Estimated by a model fitted to DFT

HfSiS(001)/Co2B(101) by ML-r²SCAN+rVV10 => work of separation 1.44 J/m²
Ni3S2(10-11)/cubic TaN(100) by ML-r²SCAN+rVV10 => work of separation 1.81 J/m²
ScSe(100)/MgAu(111) by ML-r²SCAN+rVV10 => work of separation 1.24 J/m²
VTc(110)/CaTi2O4(021) by ML-r²SCAN+rVV10 => work of separation 3.65 J/m²
Fm-3m ZrO2(111) on R-3m KLaO2(0001) by ML-r²SCAN+rVV10 => work of separation 0.36 J/m²
P-4m2 HgCdTe2(112) [zincblende (110)] on Fm-3m ZrO2(110) by ML-r²SCAN+rVV10 => work of separation 0.54 J/m²
Au(110)/RuIn3(101) by ML-r²SCAN+rVV10 (remark: this method failed a lab check: work of separation) => work of separation 2.62 J/m²
MgTiO3(10−14)/Al(111) interface by ML-r²SCAN+rVV10 (remark: this method failed a lab check: a work of adhesion's change between two substrates) => work of separation 0.91 J/m²
P63/mmc Ti2GaN(0001) on Pm-3m LaZn(110) by ML-r²SCAN+rVV10 => work of separation 2.91 J/m²
P6/mmm SrAg5(10-10) on Fm-3m CoO(100) by ML-r²SCAN+rVV10 (remark: this method failed a lab check: work of separation) => work of separation 0.92 J/m²
Y2BiO2(001)/OsP2(101) by ML-r²SCAN+rVV10 (remark: this method failed a lab check: work of separation) => work of separation 3.3 J/m²
As(0001)/hexagonal GaN(10-10) by ML-r²SCAN+rVV10 (remark: this method failed a lab check: work of separation) => work of separation 0.75 J/m²